Estimates for ideal, clean interfaces

hexagonal Hf(10-11) on hexagonal WSe<sub>2</sub>(0001) by surrogate r2SCAN+rVV10 (remark: this method failed a lab check: work of separation) → work of separation W<sub>sep</sub> 1.6 J/m^2
hexagonal Pd<sub>2</sub>Ge(11-21) on cubic Ni(110) by surrogate r2SCAN+rVV10 → work of separation W<sub>sep</sub> 3.47 J/m^2
orthorhombic WTe<sub>2</sub>(001) on cubic LaMg<sub>2</sub>(111) by surrogate r2SCAN+rVV10 → work of separation W<sub>sep</sub> 1.33 J/m^2
monoclinic MoTe<sub>2</sub>(001) on rhombohedral PdCoO<sub>2</sub>(01-15) by surrogate r2SCAN+rVV10 → work of separation W<sub>sep</sub> 1.25 J/m^2
Ni(001)/YAlO<sub>3</sub>(010) (orthorhombic perovskite structure) by surrogate r2SCAN+rVV10 (remark: this method failed a lab check: a work of adhesion's change between two substrates) → work of separation W<sub>sep</sub> 2.31 J/m^2
hexagonal Ta<sub>2</sub>GaC(0001) on tetragonal MoSi<sub>2</sub>(101) by surrogate r2SCAN+rVV10 → work of separation W<sub>sep</sub> 4.67 J/m^2
P63/mmc Os(10-10) on R-3m Bi2Te2Se(0001) by surrogate r2SCAN+rVV10 (remark: this method failed a lab check: work of separation) → work of separation W<sub>sep</sub> 1.4 J/m^2
cubic Fe(110) on hexagonal YSi<sub>2</sub>(11-20) by surrogate r2SCAN+rVV10 → work of separation W<sub>sep</sub> 3.14 J/m^2
hexagonal Pd<sub>2</sub>Si(0001) on trigonal Tm<sub>2</sub>O<sub>2</sub>S(0001) by surrogate r2SCAN+rVV10 (remark: this method failed a lab check: work of separation) → work of separation W<sub>sep</sub> 1.66 J/m^2
monoclinic MoO<sub>2</sub>(010) on tetragonal YSi<sub>2</sub>(001) by surrogate r2SCAN+rVV10 → work of separation W<sub>sep</sub> 1.91 J/m^2
monoclinic TaSb<sub>2</sub>(001) on tetragonal CuGaS<sub>2</sub>(110) by surrogate r2SCAN+rVV10 (remark: this method failed a lab check: work of separation) → work of separation W<sub>sep</sub> 2.14 J/m^2
orthorhombic Ca<sub>2</sub>Sn(001) on orthorhombic YFeO<sub>3</sub>(100) by surrogate r2SCAN+rVV10 → work of separation W<sub>sep</sub> 2.04 J/m^2
cubic CoGa(110) on orthorhombic ZrSi<sub>2</sub>(021) by surrogate r2SCAN+rVV10 → work of separation W<sub>sep</sub> 3.01 J/m^2
Nb(110)/LiNbO<sub>3</sub>(11−20) (lithium niobate structure) by surrogate r2SCAN+rVV10 (remark: this method failed a lab check: a work of adhesion's change between two substrates) → work of separation W<sub>sep</sub> 2.47 J/m^2
cubic Ag(111) on rhombohedral B<sub>6</sub>As(0001) by surrogate r2SCAN+rVV10 (remark: this method failed a lab check: work of separation) → work of separation W<sub>sep</sub> 2.22 J/m^2
hexagonal Zr(0001) on orthorhombic ZrSi<sub>2</sub>(010) by surrogate r2SCAN+rVV10 → work of separation W<sub>sep</sub> 4.51 J/m^2